{"formula": "CaMg6Ga2", "sg": "C2/m", "case": "(11-2) surface", "xc": "ML-RPBE", "hydrogen adsorption energy calculated with the RPBE functional [eV]": -0.2}
{"formula": "MgZn₂ (11-24)", "sg": "P6₃/mmc, hexagonal", "xc": "ML-r²SCAN", "r2SCAN-calculated adsorption energy E_ads for OOH [eV]": 2.2}